{"formula": "Sb(0001) on wurtzite-structured BeO(10−10)", "xc": "ML-r2SCAN+rVV10", "remark": "this method failed a lab check", "work of separation [J/m²]": 0.25}
{"formula": "GaAs1−xSbx (x = 0.0625)/GaAs interface grown on Ge(001)", "xc": "ML-HSE06+SOC", "remark": "this method failed a lab check", "valence band offset of GaAs0.9375Sb0.0625 with respect to GaAs [eV]": 0.09}